# Machine-learning estimates for real and hypothetical materials

As2S3 (arsenic trisulfide) in C2/m, (0 0 1) face, from the bulk band edges by ML-HSE -> ionization potential (IP) 5.62 eV
Cs3In2Cl9 in P63/mmc, (10-13) surface, from the bulk band edges by ML-r2SCAN+rVV10 -> ionization potential (IP) 7.26 eV
(0 0 1) Ag2HgS2Se2Sn surface in C2, from the bulk band edges by ML-HSE -> ionization potential (IP) 5.77 eV
(1 0 0) AsIrTe surface in P2_1/c, from the bulk band edges by ML-r²SCAN -> ionization potential (IP) 5.22 eV
(10-10) Al2HLiO4 surface in P-3m1, from the bulk band edges by ML-r2SCAN+U -> ionization potential (IP) 6.69 eV
NaSnCl3 in Pmma, (110) surface, from the bulk band edges by ML-HSE -> ionization potential (IP) 6.55 eV
(2 0 1) CaCuHfO6Tl surface in C2, from the bulk band edges by ML-HSE -> ionization potential (IP) 7.04 eV
(0 0 1) Ba3Br2O5Sc2 surface in I4/mmm, from the bulk band edges by ML-HSE -> ionization potential (IP) 6.84 eV
HfSiO4 (hafnium silicate) in I4_1/a, (0 0 1) face, from the bulk band edges by ML-HSE -> ionization potential (IP) 8.86 eV
Cu2ZnGeS4 in I-42m, (110) surface, from the bulk band edges by ML-HSE -> ionization potential (IP) 6.17 eV
calcium zinc arsenide (CaZn2As2) in P-3m1, (10-12) face, from the bulk band edges by ML-HSE -> ionization potential (IP) 4.17 eV
K2CdSnAsP4 in Pmmm, (110) surface, from the bulk band edges by ML-HSE -> ionization potential (IP) 3.84 eV
strontium calcium sulfide (Sr3CaS4) in P4/mmm, (1 1 1) face, from the bulk band edges by ML-r2SCAN+rVV10 -> ionization potential (IP) 4.87 eV
SrZnO2 (strontium zinc oxide) in R-3m, (10-14) face, from the bulk band edges by ML-r²SCAN -> ionization potential (IP) 4.69 eV
(1 0 -1) Al2Ca2O13Si3TlV surface in P2_1/m, from the bulk band edges by ML-r2SCAN+U -> ionization potential (IP) 4.91 eV
gadolinium vanadium gallium oxide (Gd2VGaO7) in P6_3/mmc, (10-10) face, from the bulk band edges by ML-r²SCAN -> ionization potential (IP) 6.34 eV
Ca2B2O5 in P21/c, (001) surface, from the bulk band edges by ML-HSE -> ionization potential (IP) 7.18 eV
(21-31) B2GeO6V surface in R-3, from the bulk band edges by ML-r2SCAN+U -> ionization potential (IP) 5.19 eV
(3 0 -1) As2In3P surface in C2, from the bulk band edges by ML-HSE -> ionization potential (IP) 5.32 eV
(01-11) Be10O24P6S surface in P-3, from the bulk band edges by ML-r²SCAN -> ionization potential (IP) 7.50 eV
barium tantalum oxide (Ba5Ta2O10) in Cmc2_1, (1 1 0) face, from the bulk band edges by ML-HSE -> ionization potential (IP) 4.59 eV
TlAsF6 in R-3, (0001) surface, from the bulk band edges by ML-HSE -> ionization potential (IP) 8.75 eV
CaSiN2 (calcium silicon nitride) in Pna2_1, (1 1 0) face, from the bulk band edges by ML-r2SCAN+rVV10 -> ionization potential (IP) 3.77 eV
barium strontium iodide (BaSr2I6) in C2/m, (1 0 -1) face, from the bulk band edges by ML-HSE -> ionization potential (IP) 6.88 eV